Output of a DFT surrogate for materials that may not exist (not first-principles results):

[ML-r²SCAN] BaIr5B3 (space group C2/c, No. 15): R(550 nm) = 48.4 %
[ML-r²SCAN] Lu6NbO12 (space group R-3): E_ZPE = 56.4 meV atom⁻¹